1. Na4Ca3Ag2S6 (P-3m1): ML-G0W0 with spin-orbit coupling estimated electronic band gap 3.2 eV
2. amorphous S90Si10 oxide: ML-r²SCAN+rVV10 (remark: a learned potential made the glass) mass per unit volume 2.8 g/cc